Machine-learning estimates:

When the (011) face of HfGe(BO3)2 (P2_1/m, #11) (from the bulk band edges) is calculated with ML-HSE06, the electron affinity is 2.33 eV.

When the (20-21) face of NaGaSi (P6_3/mmc, #194) (from the bulk band edges) is calculated with ML-r²SCAN, the electron affinity is 3.47 eV.

When the (100) face of Sr2TaN3 (Cmcm, #63) (from the bulk band edges) is calculated with ML-HSE06, the electron affinity is 0.31 eV.

When the (001) face of K5InSe4 (Pbca, #61) (from the bulk band edges) is calculated with ML-r2SCAN+rVV10, the electron affinity is 1.59 eV.

When the (100) face of CaY2S2Se2 (Pmm2, #25) (from the bulk band edges) is calculated with ML-HSE06, the electron affinity is 3.46 eV.

We ran ML-r²SCAN on the (11-22) face of InSnTaO6 (P312, #149) (from the bulk band edges) and found that its electron affinity is 4.59 eV.

We ran ML-HSE06 on the (22-1) face of MgLa2Cr2TiO9 (P1, #1) (from the bulk band edges) and found that its electron affinity is 2.54 eV.

When the (010) face of NiMnIn2Se6 (P2_1/c, #14) (from the bulk band edges) is calculated with ML-HSE06, the electron affinity is 5.07 eV.